Machine-learning estimates, not calculations

ML-predicted r2SCAN+rVV10 run on Pm-3m YPt3(110) on Aem2 Bi2TeO5(100) (remark: this method failed a lab check: work of separation) finished: work of separation W_sep = 1.47 J/m²
ML-predicted r2SCAN+rVV10 run on Pd4S(100)/MgPd(110) stack finished: work of separation W_sep = 3.19 J/m²
ML-predicted r2SCAN+rVV10 run on hexagonal Co(10-11)/TmTl(111) stack finished: work of separation W_sep = 2.96 J/m²
ML-predicted r2SCAN+rVV10 run on Hf3AlN(010)/Sc2Si2O7(010) stack (remark: this method failed a lab check: work of separation) finished: work of separation W_sep = 2.06 J/m²